Surrogate-model predictions

Crystal & Method & Remark & Result \\
\hline
Zn (0001) deposited on SrMoO3 (110) (cubic perovskite structure) & ML-r²SCAN+rVV10 & this method has passed no lab check, and failed one on pairs that react & work of separation (WoS) 0.87 J/m² \\
Tb2O2Te (101) [I4/mmm] with an Os (10-10) [P6_3/mmc] overlayer & ML-r²SCAN+rVV10 & this method failed a lab check: work of separation & work of interfacial separation 1.8 J/m² \\
GaAs (100) [F-43m] with a Ni3Ge (100) [Pm-3m] overlayer & ML-r²SCAN+rVV10 & this method failed a lab check: work of separation & work of interfacial separation 3.57 J/m² \\
TiAl(101) on Mo-ended SrMoO3(001) (cubic perovskite structure) & ML-r²SCAN+rVV10 & this method has passed no lab check, and failed one on pairs that react & work of separation (WoS) 3.07 J/m² \\
Ni (111) [Fm-3m] with a ScAl3 (110) [Pm-3m] overlayer & ML-r²SCAN+rVV10 & - & work of interfacial separation 3.56 J/m² \\
RuAl(110) on TiO2-ended SrTiO3(001) (cubic perovskite structure) & ML-r²SCAN+rVV10 & this method failed a lab check: a work of adhesion's change between two substrates & work of separation (WoS) 1.69 J/m² \\
Ibam Ti6Ge5(011) on P63/mcm Zr5Al3C(10-11) & ML-r²SCAN+rVV10 & - & work of interfacial separation 3.27 J/m² \\
CuInS2 (101) [I-42d] with a Ni3Se2 (01-12) [R32] overlayer & ML-r²SCAN+rVV10 & this method failed a lab check: work of separation & work of interfacial separation 0.73 J/m² \\
TlI (010) [Cmcm] with an YH2 (110) [Fm-3m] overlayer & ML-r²SCAN+rVV10 & this method failed a lab check: work of separation & work of interfacial separation 0.87 J/m² \\
LiCl (100) [Fm-3m] with a MoC (11-20) [P-6m2] overlayer & ML-r²SCAN+rVV10 & this method failed a lab check: work of separation & work of interfacial separation 0.51 J/m² \\
P42/mnm Ti2N(210) on I4/mmm Ba2ZnN2(001) & ML-r²SCAN+rVV10 & this method failed a lab check: work of separation & work of interfacial separation 1.62 J/m² \\
FePt (100) [P4/mmm] with a CoSi2 (111) [Fm-3m] overlayer & ML-r²SCAN+rVV10 & - & work of interfacial separation 3.91 J/m² \\